Machine-learned estimates follow: all values approximate what the named method would give, and none is a calculation or measurement. Some random noise has been added.

ML-r2SCAN meta-GGA interface segregation energy (lowest-energy interface site minus semiconductor bulk site) for Cl at an interstitial site at an interface site in the Ni2Si/Ge(110) stack (remark: an idealized interface): -2.01 eV.
If ML-r2SCAN meta-GGA is used for interstitial Ag at the interface of SiGe(001) with an overlayer of a-La0.9Ga0.1O1.5 (remark: an idealized interface; a learned potential made the glass), the resulting interfacial segregation energy is -1.67 eV.
The value we adopt for the ML-r2SCAN meta-GGA dopant segregation energy (best interface site relative to the semiconductor interior, negative if the interface is preferred) of a single vanadium interstitial at the Ag/Ge(111) interface (remark: an idealized interface) is about -1.3 eV.
The segregation energy per dopant atom obtained with ML-r2SCAN meta-GGA for Bi on the Si sublattice at the boundary between Si(111) and a film of NbGe2 (CrSi2 type) (remark: an idealized interface) is about -1.6 eV.
The ML-r2SCAN meta-GGA number for the dopant segregation energy (positive if the dopant prefers the semiconductor interior to every interface site) of an extra B atom between lattice sites where RhGe meets Si(001) (remark: an idealized interface) is -3.1 eV.
We report the ML-r2SCAN meta-GGA interface segregation energy (referenced to the dopant inside the semiconductor, negative if the best interface site attracts it) for S substituting for Si at the interface between TiSi and SiGe(110) (remark: an idealized interface) as about -2.7 eV.
For the bulk-to-interface segregation energy for Fe at an interstitial site in the interfacial region of HfN/Si(110) (remark: an idealized interface), the ML-r2SCAN meta-GGA value is about -1.4 eV.
Evaluating the segregation energy (negative when the best interface site is more stable than a site inside the semiconductor) for a single Zn interstitial at the Os/Ge(111) interface (remark: an idealized interface) with ML-r2SCAN meta-GGA gives -2.09 eV.
